Properties predicted by machine learning for known or invented materials.

[ML-r²SCAN+rVV10] amorphous Te66Si18Ni12Sn4 oxide (remark: a learned potential made the glass): mass density = 5.1 g/cm³